Estimates for ideal, clean interfaces

## Au(100) [Fm-3m] deposited on HfIr3(111) [Pm-3m]
estimated r2SCAN+rVV10 results
interfacial work of separation: 3.45 J/m^2

## Na(100) [Im-3m] deposited on BaMoO3(111) [Pm-3m]
estimated r2SCAN+rVV10 results
interfacial work of separation: 1.06 J/m^2

## W2C(010) [Pbcn] deposited on PtSn(10-10) [P63/mmc]
estimated r2SCAN+rVV10 results
interfacial work of separation: 2.62 J/m^2

## NiSb(10-10) [P63/mmc] deposited on NbAs(001) [I41md]
estimated r2SCAN+rVV10 results
interfacial work of separation: 2.64 J/m^2

## Fm-3m YP(100) on Cmc21 Cs2S3(110)
estimated r2SCAN+rVV10 results
remark: this method failed a lab check: work of separation
interfacial work of separation: 0.35 J/m^2

## interface between Zr(0001) and SrSnO3(001)
estimated r2SCAN+rVV10 results
remark: this method failed a lab check: a work of adhesion's change between two substrates
interfacial work of separation: 4.63 J/m^2

## ScTe(10-10) [P63/mmc] deposited on KTbS2(0001) [R-3m]
estimated r2SCAN+rVV10 results
remark: this method failed a lab check: work of separation
interfacial work of separation: 0.29 J/m^2

## Cr3C2(100) [Pnma] deposited on Sc2C(0001) [P-3m1]
estimated r2SCAN+rVV10 results
interfacial work of separation: 3.48 J/m^2

## R-3m CdCN2(01-12) on P2/c ScTaO4(010)
estimated r2SCAN+rVV10 results
interfacial work of separation: 1 J/m^2

## Pm-3m Na3OCl(100) on Fm-3m LiI(100)
estimated r2SCAN+rVV10 results
interfacial work of separation: 1.1 J/m^2

## Fm-3m ScS(100) on P21/c LaTaO4(001)
estimated r2SCAN+rVV10 results
remark: this method failed a lab check: work of separation
interfacial work of separation: 1.04 J/m^2

## Ti2AlC(0001) [P63/mmc] deposited on ZrO2(111) [Fm-3m]
estimated r2SCAN+rVV10 results
remark: this method failed a lab check: work of separation
interfacial work of separation: 2.47 J/m^2